{"formula": "CdGa4Sb4Se", "sg": "R3m", "xc": "ML-r2SCAN+rVV10", "isotope-pure κ_ph at T = 300 K, averaged over directions (BTE, r2SCAN) [W m⁻¹ K⁻¹]": 11.2}
{"formula": "Pt", "sg": "P63/mmc", "case": "dilute Sn solute", "xc": "ML-r2SCAN meta-GGA", "E_sol relative to the pure solute element [eV]": -1.33}
{"formula": "Rh2PdSi3", "sg": "P-62m", "case": "neutral Rh vacancy, Rh-rich", "xc": "ML-r2SCAN meta-GGA", "energy of formation [eV]": 2.31}
{"formula": "CsCl-type NdCd(100) contact to orthorhombic TiP2S6(100)", "xc": "ML-r2SCAN+rVV10 with HSE06 band edges", "remark": "this method failed a lab check; 4f levels left out", "electron injection barrier [eV]": 0.47}